LaIrAuAl<sub>4</sub> (space group P4/mmm) was studied in ML-DFT-r2SCAN, where its stiffness coefficient c<sub>12</sub> equals 54 GPa.

Pm<sub>12</sub>HgTe<sub>4</sub>As<sub>2</sub>S<sub>2</sub> (space group P-1) was studied in ML-r2SCAN+rVV10, where its stiffness coefficient c<sub>12</sub> equals 42 GPa.

Within ML-DFT-r2SCAN, Zr2CaAg2Al7 (space group R-3m) is found to have a stiffness coefficient c<sub>12</sub> of 51 GPa.

SrSi<sub>2</sub>O<sub>2</sub>N<sub>2</sub> (space group P1) was studied in ML-DFT-r2SCAN, where its stiffness coefficient c<sub>12</sub> equals 74 GPa.

Nb<sub>6</sub>Cu<sub>3</sub>Mo<sub>4</sub>Pd<sub>3</sub> (space group Amm2) was studied in ML-DFT-r2SCAN, where its stiffness coefficient c<sub>12</sub> equals 156 GPa.

Within ML-DFT-r2SCAN, CsCl-type YbMg is found to have a stiffness coefficient c<sub>12</sub> of 28 GPa.

Within ML-DFT-r2SCAN, PtCuF<sub>6</sub> (space group P-1) is found to have a stiffness coefficient c<sub>12</sub> of 29 GPa.

Within ML-r2SCAN+rVV10, C<sub>16</sub>H<sub>14</sub>NiIN<sub>2</sub>S<sub>3</sub> (space group P-1) is found to have a stiffness coefficient c<sub>12</sub> of 8 GPa.